Machine-learning estimates, not calculations

[surrogate HSE06] beta-Si3N4 (space group P63/m), lanthanum at a silicon site paired with substitutional titanium on the silicon sublattice (remark: shallow levels aren't counted): transition level above valence band (0/-1) = 1.3 eV
[ML-estimated HSE06] zircon, ZrSiO4, Na on the Si site beside substitutional N on the O sublattice (remark: shallow levels aren't counted): thermodynamic -3/-4 level above the valence band = 4.51 eV